formula  symmetry  system  functional  remark  result
Au2B  Pnnm  -  ML-r²SCAN  -  average linear thermal expansivity at T = 300 K 13.0 ppm/K
Ti2MoS6  Pbcn  -  ML-HSE  without LO-TO splitting  top zone-centre optical mode 434 1/cm
Mg3Ba gate on a-ZrO2, with 4.5 interfacial O atoms per nm²  -  -  ML-r²SCAN  a learned potential made the glass  work of adhesion Wad for rigid separation 3.01 J/m²
Li9Al2Cr3Ga4O18  Cm  -  ML-r²SCAN  -  K0 151 GPa
monolayer MoSe2 on VS2  -  -  ML-r2SCAN+rVV10  -  work of adhesion W_adh for rigid separation 0.35 J/m²
amorphous Cr oxynitride with 17% N  -  -  ML-r2SCAN+rVV10  a learned potential made the glass  ΔEf -1.96 eV/atom
LaIrGa6  P4/mmm  (111) surface  ML-r²SCAN  -  E_surf 1.11 J/m²
Nb4RuSn  P4/mcc  -  ML-r²SCAN  -  estimated VBM–CBM gap 0.00 eV